Estimated by a model fitted to DFT

Crystal & System & Functional & Stabilization energy of the pair in C_In(+1) + Nb_In(+1) → C_In–Nb_In(+2) [eV] \\
\hline
zinc-blende InP & nearest-neighbor pair of niobium at an indium site and carbon substituting for indium & ML-HSE06 & 0.08 \\